Surrogate-model predictions

ML-predicted HSE06 run on α-quartz silicon(IV) oxide, V_{Si}-Al_{Si} associate (remark: shallow levels aren't counted) finished: acceptor level (0/-) above E_v = 2.16 eV
surrogate HSE06 run on monoclinic HfO2 (P21/c), Ba on Hf's site next to interstitial K (remark: shallow levels aren't counted) finished: transition level (+/-) above E_v = 1.39 eV
ML-HSE06 run on β-gallium sesquioxide (#12), Zn_{Ga}-Si_{O} associate (remark: shallow levels aren't counted) finished: double acceptor level (-/2-) above E_v = 3.92 eV
ML-estimated HSE06 run on α-aluminum(III) oxide, Si_{Al}-Si_{Al} associate (remark: shallow levels aren't counted) finished: transition level (0/2-) above E_v = 6.9 eV